Rough figures, taken from calculations and perturbed at random.

For Mg incorporated on the Zr sublattice (Mg_Zr) in monoclinic zirconia (P2₁/c, #14), the metastable charge-state transition level (0/-1) under the CBM expected from approximate HSE is 3.62 eV.
In this work, the metastable charge-state transition level (+1/0) under the CBM for F on O's site next to F on O's site in HfZrO4 (Pc, an ordered alloy) at the approximate HSE level is 0.6 eV.
Applied to the H–N complex (Hᵢ–N_O) in monoclinic hafnium oxide, approximate HSE gives the metastable charge-state transition level (+3/+2) under the CBM as 4.7 eV.
The approximate HSE data give the metastable charge-state transition level (+1/0) under the CBM for the C–C complex (C_N–C_N) in wurtzite gallium nitride (P6₃mc, #186) as 2.76 eV.
The predicted metastable charge-state transition level (-1/-2) under the CBM for an O interstitial (Oᵢ) in baddeleyite (zirconia), using approximate HSE, is 3.39 eV.
If approximate HSE is used for the Y–Y complex (Y_Ge–Y_Ge) in α-quartz germanium dioxide (P3₁21, #152), the resulting metastable charge-state transition level (0/-1) under the CBM is about 2.24 eV.
The entry for the Nb–N complex (Nb_Sn–N_O) in rutile tin dioxide records the approximate HSE metastable charge-state transition level (+4/+3) under the CBM as 2.48 eV.
The metastable charge-state transition level (+2/+1) under the CBM for the P–N complex (P_Si–N_C) in 3C-silicon carbide, according to approximate HSE, is 0.45 eV.
Within the approximate HSE approximation, the metastable charge-state transition level (0/-1) under the CBM for the vacancy–Si complex (V_Al–Si_Al) in rhombohedral perovskite lanthanum aluminate (remark: the host may rearrange around Si_Al–v_Al(0)) takes the value 4.6 eV.
Approximate HSE predicts the metastable charge-state transition level (0/-1) under the CBM for the Zr–C complex (Zr_Hf–C_O) in hafnium oxide (Pca2₁, #29) to be 2.68 eV.
The approximate HSE metastable charge-state transition level (+1/0) under the CBM for Si on La's site next to Y on La's site in hexagonal La2O3 (P-3m1) is 0.10 eV.
With the approximate HSE functional, the metastable charge-state transition level (+2/+1) under the CBM for the vacancy–Si complex (V_O–Si_Zr) in m-zirconia works out to about 0.56 eV.
For a system consisting of the Hf–Ge complex (Hf_La–Ge_La) in hexagonal lanthanum oxide (P-3m1, #164) (remark: the host may rearrange around Ge_La–Hf_La(-2)), the approximate HSE metastable charge-state transition level (-1/-2) under the CBM is about 1.3 eV.
The metastable charge-state transition level (0/-1) under the CBM obtained with approximate HSE for Sn on Si's site next to interstitial K in α-quartz SiO2 (P3221) (remark: the host may rearrange around Sn_Si–K_i(0); the host may rearrange around Sn_Si–K_i(-1)) is about 3.9 eV.
